Approximate values: calculated results with some random noise added.

In approximate r²SCAN, the charge-state transition level (+/0) referenced to the VBM associated with Sc on Hf's site next to Y on Hf's site in HfZrO4 (Pc, an ordered alloy) (remark: the host may rearrange around Sc_Hf–Y_Hf(+1)) is about 0.07 eV.
Based on approximate r²SCAN, the upper limit on E$_{mig}$ for 3D diffusion for Co migration by the interstitial mechanism in HfO2 (Pca21, polar orthorhombic, charge +3) (remark: At the highest saddle the closed shell isn't the lowest electronic state; If the spin changes on the way, to 4 unpaired electrons, the barrier in r2SCAN could be as low as 2.86 eV; If the spin changes on the way, to 4 unpaired electrons, the barrier in HSE06 could be as low as 2.84 eV; If the spin changes on the way, to 2 unpaired electrons, the barrier in r2SCAN in the smaller cell could be as low as 3.11 eV) is estimated at 4.85 eV.
The table lists the approximate r²SCAN E$_{rel}$ (lowest found at r = 5.91 Å, q = +1, zero at the nearest pair) for Cd on In's site next to P on In's site in zinc-blende InP (F-43m) as about 0.48 eV.
Q: What is the approximate HSE06 + SOC VBM of Al$_{0.5}$Ga$_{0.5}$N relative to Al$_{0.3125}$Ga$_{0.6875}$N for Al0.5Ga0.5N/Al0.3125Ga0.6875N on GaN(0001) (remark: this method failed a lab check: barrier for holes)? A: about -0.1 eV.
Based on approximate HSE06 + SOC, the CBM of InAs$_{0.125}$P$_{0.875}$ relative to In$_{0.75}$Ga$_{0.25}$As for the In$_x$Ga$_{1-x}$As (x = 0.75)–InAs$_{1-x}$P$_x$ (x = 0.875) heterointerface (substrate: GaSb(001)) is estimated at 0.5 eV.
The binding energy for Ti$_\text{Hf}$[0] + Li$_\text{i}$[+] ⇌ (Ti$_\text{Hf}$-Li$_\text{i}$)[+] (energy cost of separating the pair) that approximate PBE0 assigns to substitutional titanium on the hafnium site complexed with interstitial lithium in monoclinic HfO$_2$ is 0.8 eV.
The approximate r2SCAN+rVV10 with HSE06 band edges result for the CBM of CdS relative to Y$_2$O$_3$ of cadmium sulfide (110) [F-43m] grown on yttrium oxide (110) [Ia-3] is -2.28 eV.
If approximate HSE is used for Fe migration by the vacancy mechanism in Y2O3 (Ia-3, bixbyite, on Y's site, paired with a vacancy of Y, charge -3, unpaired electrons: 5), the resulting 3D migration barrier is about 2.00 eV.
If approximate r2SCAN+rVV10 with HSE06 band edges is used for a dimolybdenum carbide (101) [Pbcn] contact to Sb$_2$Te$_2$Se(0001) [R-3m] (remark: this method failed a lab check: a barrier's change between two metals on one substrate), the resulting n-type Schottky barrier is about 0.62 eV.
For a film of pentatitanium trisilicide on silicon(001), with segregated Ge (remark: this method failed its lab check), approximate r2SCAN with HSE06 band edges gives the n-type Schottky barrier as about -0.24 eV.
The approximate r²SCAN result for the energy at the Sb site in the seventh atomic layer of GaSb relative to the main interface site of substitutional S on the Sb site at the InAs/GaSb(001) interface (sheet concentration of 1.33×10¹⁴ atoms/cm²) is 0.32 eV.
The binding energy for Fermi level at the host's own trapped hole's level (energy cost of separating the pair) obtained with approximate HSE for substitutional nitrogen on the oxygen site complexed with substitutional tantalum on the hafnium site in monoclinic HfO$_2$ (P2$_1$/c) (remark: N_O–Ta_Hf(+6) has rearranged away from the named sites; N_O–Ta_Hf(+6) may not be converged; the host may rearrange around N_O(+6); N_O(+6) may not be converged) is -1.39 eV.
Within the approximate r²SCAN approximation, the energy change on moving the impurity from bulk germanium to the interface for the hydrogen interstitial defect at the interface formed by GaAs on the (001) face of germanium (sheet concentration of 1.55×10¹⁴ atoms/cm²) (remark: another sort of site lies lower) takes the value about -0.1 eV.
Modelling the Si$_{1-x}$Ge$_x$ (x = 0.78125)–Si$_{1-x}$Ge$_x$ (x = 0.46875) heterointerface (substrate: Si(001)) with approximate HSE06 + SOC, one finds that the CBM of Si$_{0.53125}$Ge$_{0.46875}$ relative to Si$_{0.21875}$Ge$_{0.78125}$ is about 0.08 eV.
For indium fluoride (01-12) [R-3c] grown on cobalt chromite (111) [Fd-3m], approximate r2SCAN+rVV10 with HSE06 band edges gives the CBM of InF$_3$ relative to CoCr$_2$O$_4$ as -1.4 eV.
